ML-r²SCAN gives NaSrVO4 (sodium strontium vanadium oxide) [Cm, monoclinic] an electron mass (along c) of 3.8 m_e. ML-r²SCAN gives RbBeInF6 (rubidium beryllium indium fluoride) [P21/m, monoclinic] an electron density of states mass of 0.68 m_e. ML-r²SCAN gives Cu6TiGeSe8 [F-43m] a vibrational free energy (50 K) of 27.5 meV/atom. ML-r²SCAN gives LaPtSn2 [P21/m] an interband ε2 (0.75 eV) of 24.7.